# Properties predicted by machine learning for materials that may not exist (not first-principles results)

| formula | space group | functional | remark | result |
|---|---|---|---|---|
| glassy Si0.57Al0.27Sc0.16O1.298N0.325 | - | an ML model of a learned potential | - | mass per unit volume 2.77 g/cc |
| 1L PbI2 supported on Rh(100) | - | ML-r2SCAN+rVV10 with HSE06 band edges | this method failed a lab check | ΦBn 1.19 eV |
| melt-quenched amorphous Fe75Hf19Cr6 | - | ML-DFT-r2SCAN | a learned potential made the glass | ΔE_form 0.09 eV atom⁻¹ |
| Ca2ZnP2 | P21/c | ML-DFT-r2SCAN | - | ε_elec from r2SCAN 8.4 |
| MnFe3Co3Rh | P4/mbm | ML-DFT-r2SCAN | - | Drude plasma energy ħΩ_p 5.04 eV |
| amorphous SiO2/HfO2 with an oxide layer of Po, at 10.9×10¹⁴ cations/cm² | - | ML-DFT-r2SCAN | a learned potential made the glass; this method failed a lab check; the HfO2 is largely crystalline | ΔVth -0.844 V |
| Mg8Ge7SiAs12P4 | P1 | ML-GW (G₀W₀@r2SCAN) | - | predicted electronic band gap 2.04 eV |
| Bi2SiS5 | I4/mmm | ML-r2SCAN+rVV10 | - | predicted electronic band gap 0.21 eV |